two-layer Pt3Te4 slab by ML-r²SCAN+rVV10 (remark: this method failed a lab check) -> work of separation 0.627 J/m²
bilayer CuSe2Cl by ML-r²SCAN+rVV10 (remark: this method failed a lab check) -> work of separation 0.284 J/m²
two-layer NbFeSe5 slab by ML-r²SCAN+rVV10 (remark: this method failed a lab check) -> work of separation 0.361 J/m²
two-layer TaTiS4 slab by ML-r²SCAN+rVV10 (remark: this method failed a lab check) -> work of separation 0.340 J/m²
two-layer TaCd slab by ML-r²SCAN+rVV10 (remark: this method failed a lab check) -> work of separation 0.426 J/m²
CuSbGa2Se6 bilayer (space group No. 148) by ML-r²SCAN+rVV10 (remark: this method failed a lab check) -> work of separation 0.307 J/m²
bilayer As2S3 (group 2) by ML-r²SCAN+rVV10 (remark: this method failed a lab check) -> work of separation 0.261 J/m²
bilayer Ta2AgS4 by ML-r²SCAN+rVV10 (remark: this method failed a lab check) -> work of separation 0.404 J/m²
two-layer MnSiTe3 slab by ML-r²SCAN+rVV10 (remark: this method failed a lab check) -> work of separation 0.289 J/m²
two-layer SrSO3 slab by ML-r²SCAN+rVV10 (remark: this method failed a lab check) -> work of separation 0.317 J/m²
two-layer Nb2PdS6 slab by ML-r²SCAN+rVV10 (remark: this method failed a lab check) -> work of separation 0.350 J/m²
bilayer InOBr2 by ML-r²SCAN+rVV10 (remark: this method failed a lab check) -> work of separation 0.211 J/m²
two-layer GeAs2Te4 slab by ML-r²SCAN+rVV10 (remark: this method failed a lab check) -> work of separation 0.344 J/m²
two-layer NbNi2Te3 slab by ML-r²SCAN+rVV10 (remark: this method failed a lab check) -> work of separation 0.357 J/m²
two-layer VAgBi2Se6 slab by ML-r²SCAN+rVV10 (remark: this method failed a lab check) -> work of separation 0.352 J/m²
bilayer GeTaI4 by ML-r²SCAN+rVV10 (remark: this method failed a lab check) -> work of separation 0.231 J/m²
two-layer SrHCl slab by ML-r²SCAN+rVV10 (remark: this method failed a lab check) -> work of separation 0.374 J/m²
two-layer TaCo2S3 slab by ML-r²SCAN+rVV10 (remark: this method failed a lab check) -> work of separation 0.337 J/m²
bilayer Nb3SBr7 by ML-r²SCAN+rVV10 (remark: this method failed a lab check) -> work of separation 0.248 J/m²
two-layer NbTe2I2 slab by ML-r²SCAN+rVV10 (remark: this method failed a lab check) -> work of separation 0.238 J/m²
two-layer NbPd2Se3 slab by ML-r²SCAN+rVV10 (remark: this method failed a lab check) -> work of separation 0.380 J/m²
two-layer TaBr2 slab by ML-r²SCAN+rVV10 (remark: this method failed a lab check) -> work of separation 0.244 J/m²
two-layer Re3Se4Cl slab by ML-r²SCAN+rVV10 (remark: this method failed a lab check) -> work of separation 0.339 J/m²
two-layer Pb2Bi2S5 slab by ML-r²SCAN+rVV10 (remark: this method failed a lab check) -> work of separation 0.286 J/m²
two-layer Fe2CS2 slab by ML-r²SCAN+rVV10 (remark: this method failed a lab check) -> work of separation 0.367 J/m²
two-layer PbPS3 slab by ML-r²SCAN+rVV10 (remark: this method failed a lab check) -> work of separation 0.255 J/m²
two-layer Zr5P2S4 slab by ML-r²SCAN+rVV10 (remark: this method failed a lab check) -> work of separation 0.374 J/m²
bilayer AuSe by ML-r²SCAN+rVV10 (remark: this method failed a lab check) -> work of separation 0.400 J/m²
two-layer ScOBr slab by ML-r²SCAN+rVV10 (remark: this method failed a lab check) -> work of separation 0.213 J/m²
two-layer TiNbTe4 slab by ML-r²SCAN+rVV10 (remark: this method failed a lab check) -> work of separation 0.371 J/m²
two-layer CuC2NH2Br slab by ML-r²SCAN+rVV10 (remark: this method failed a lab check) -> work of separation 0.269 J/m²
bilayer PdCl4 by ML-r²SCAN+rVV10 (remark: this method failed a lab check) -> work of separation 0.232 J/m²